Machine-learning estimates, not calculations

Formula; Symmetry; System; Theory; Remark; Result
monoclinic HfO₂; -; F interstitial paired with a Co interstitial (Fᵢ–Coᵢ); ML-estimated HSE06; -; E_bind (Fermi energy at mid-gap, positive = bound) 0.73 eV
monoclinic ZrO2; P21/c; Ba on Zr's site next to Nb on Zr's site; ML-estimated HSE06; shallow levels aren't counted; ε(+/2+) − E_v 0.54 eV
wurtzite GaN; P6₃mc; Te substituting for N paired with O substituting for N (Te_N–O_N); ML-predicted HSE06; -; E_bind ((O_N–Te_N)²⁺ from O_N⁺ + Te_N⁺, positive = bound) -0.26 eV